# Output of a DFT surrogate for possibly hypothetical materials (not first-principles results)

With ML-r2SCAN+rVV10, we obtain for amorphous Ta54Hf37La9 oxide (remark: a learned potential made the glass) a formation energy of -3.35 eV/atom.
Calculations on the (101) surface of PbClBr (Pnma) with ML-r2SCAN+rVV10 yield an ionization energy of 7.10 eV.
Calculations on amorphous Mo54Si46 oxide with ML-r2SCAN+rVV10 (remark: a learned potential made the glass) yield a formation energy of -2.54 eV/atom.
With ML-DD-RSH-CAM, we obtain for the $\mathrm{v_{Te}}$ defect in MgGeTe$_2$ (I$\bar{4}$2d) (remark: further charges may be stable) a transition level above valence band (0/-1) of 1.13 eV.